Machine-learning estimates, not calculations

Within ML-estimated HSE, N replacing O adjacent to Re replacing La in hexagonal La2O3 [P-3m1] is found to have a binding energy (positive if they attract) (N_O(+2) + Re_La(+3) → N_O–Re_La(+5)) of 0.51 eV.